Surrogate-model predictions

With surrogate HSE06, we obtain for a nearest-neighbor pair of S substituting for Si and a B atom occupying a Si site in silicon a binding energy (positive if they attract) (B_Si(-1) + S_Si(+1) → B_Si–S_Si(0)) of 0.5 eV.
Calculations on Al at a site normally held by C and one Li atom in an interstitial position on neighbouring sites in C (Fd-3m) with estimated HSE06 (remark: shallow levels aren't counted) yield a thermodynamic +1/0 level above the valence band of 0.29 eV.
With surrogate r2SCAN, we obtain for migration of interstitial argon in HfZrO4 (Pc) (ordered ferroelectric, charge 0) a migration barrier of 1.54 eV.
With estimated HSE06, we obtain for P on Al's site next to Y on Al's site in α-Al2O3 (R-3c) (remark: shallow levels aren't counted) a transition level above valence band (0/-2) of 6.04 eV.
Calculations on the Mn_B-V_B pair [+2] in BAs (F-43m) (zinc-blende) with surrogate r2SCAN yield a diffusion barrier of 3.74 eV.
With estimated r2SCAN, we obtain for As hopping via vacancies in SiC (F-43m) (3C, on C's site, paired with a vacancy of C, charge +3) a rate-limiting migration barrier of 6.41 eV.
Calculations on Cu on interstitial sites with charge 0 in polar orthorhombic HfO2 with ML-estimated r2SCAN yield a kinetic barrier to long-range diffusion of 1.24 eV.
With ML-predicted HSE06, we obtain for As substituting O and migrating via a O vacancy [-1] in SnO2 (P42/mnm) (rutile) a migration barrier of 3.36 eV.